| crystal | space group | system | theory | remark | result |
|---|---|---|---|---|---|
| hexagonal TmCo₆Ge₆ | P6/mmm | - | ML-r²SCAN | - | resistivity ρ at 300 K 28.8 micro-ohm cm |
| (001) tetragonal LaFePdSi₂ surface | I-4m2 | - | ML-r²SCAN | - | surface energy per unit area 1.47 J/m² |
| orthorhombic strontium orthogermanate (Sr₂GeO₄) | Fddd | aluminum substituting for germanium (AlGe) | ML-HSE06 | further charges may be stable | charge-state transition level (0/−1) referenced to the VBM 1.40 eV |
| cubic Rh₆₄SnSi₆₃ | Pm-3m | - | ML-PBEsol | - | predicted E_gap 0.00 eV |
| (0001) hexagonal Ba₅Al₅Bi surface | P-6m2 | - | ML-RPBE | - | RPBE-calculated adsorption energy E_ads for CO -0.65 eV |
| Ta | Im-3m | dilute Ga solute | ML-r²SCAN | - | solution energy referenced to the solute's elemental chemical potential -0.40 eV |
| layered perovskite Ca₃Ti₂O₇ | - | nickel substituting for titanium (NiTi), in the growth environment that most promotes this defect | ML-r²SCAN with HSE06 band edges | further charges may be stable | ΔHf (EF = E_VBM + Eg/2) 0.44 eV |
| glassy germanium-antimony (91 at.% Ge and 9 at.% Sb) | - | - | ML-r²SCAN with HSE06's shift | a learned potential made the glass; this method failed a lab check | predicted Tauc bandgap Eg 0.37 eV |
| orthorhombic Ag₂SiSe₃ | Imm2 | neutral selenium monovacancy (VSe), Se-rich chemical potentials | ML-r²SCAN+rVV10 | - | E_form 1.31 eV |
| Rh₂Sb/4H-SiC (0001) interface | - | - | ML-r²SCAN | - | interface energy per unit area 0.81 J/m² |
| trigonal CdScInCl₆ | P312 | - | ML-r²SCAN | - | optical dielectric constant calculated with r2SCAN 3.47 |
| cubic beryllium selenide (BeSe) | F-43m | vanadium substituting for beryllium, in the growth environment that most promotes this defect | ML-r²SCAN with HSE06 band edges | further charges may be stable | ΔHf (EF = E_VBM + Eg/2) 1.83 eV |
| Yb on diamond(110) | - | - | ML-r²SCAN with HSE06 band edges | this method failed a lab check | Schottky barrier to the conduction band 4.13 eV |
| tetragonal GaCo₃Ir₆S₁₆ | P4 | - | ML-r²SCAN+rVV10 | - | heat of formation -0.55 eV per atom |
| ML SnO/Hf (0001) interface | - | - | ML-r²SCAN+rVV10 | - | unrelaxed W_sep 1.58 J/m² |
| cubic Mn₂Ir₆B | Fm-3m | neutral iridium monovacancy (VIr), Ir-rich chemical potentials | ML-r²SCAN | - | E_form 1.67 eV |
| hexagonal BaSr₄MgSnTe₄ | P-62m | - | ML-HSE06 | - | predicted E_gap 0.85 eV |
| β-In₀.₅Al₀.₅GaO₃/β-AlGaO₃ interface, coherently strained to (−201)-oriented β-Al₀.₂₅In₀.₂₅Ga₁.₅O₃ | - | - | an ML model of a dielectric-dependent hybrid with spin–orbit coupling | this method failed a lab check | barrier height for electrons going from the first layer to the second layer 0.63 eV |
| Pm-3m TbHg(100) on P-3m1 Sm2O2Se(01-11) | - | - | ML-r²SCAN+rVV10 with HSE06 band edges | this method failed a lab check; 4f levels left out | Schottky barrier to the conduction band 0.42 eV |
| Ti | Im-3m | dilute Bi solute | ML-r²SCAN | - | solution energy referenced to the solute's elemental chemical potential -0.63 eV |
| bilayer Sb3I8 | - | - | ML-r²SCAN+rVV10 | this method failed a lab check | work of separation 0.211 J/m² |
| monoclinic HgCd₂S₃ | Cc | chlorine in an interstitial position (Clᵢ), in the growth environment that most promotes this defect | ML-r²SCAN+rVV10 with HSE06 band edges | further charges may be stable | ΔHf (EF = E_VBM + Eg/2) 1.80 eV |
| tetragonal Cd₈Po₇Se | P-42m | - | ML-HSE06 | - | predicted E_gap 0.46 eV |
| Nd2O2(CO3) | Ama2 | - | ML-r²SCAN | - | elastic shear modulus 53 GPa |